Surrogate-model predictions

formula, theory, remark, separation work [J m-2]
Pm-3m VRh3(110) on Pnma GdScO3(100), estimated r2SCAN+rVV10, this method failed a lab check: work of separation, 2.8
Pmmn RuB2(100) on Fd-3m Si(100), estimated r2SCAN+rVV10, this method failed a lab check: work of separation, 2.57
Ru₂Si(001) [Pnma] on top of ScS(100) [Fm3̄m], estimated r2SCAN+rVV10, -, 2.2
R-3m KTbS2(0001) on I41/amd TbVO4(100), estimated r2SCAN+rVV10, -, 0.33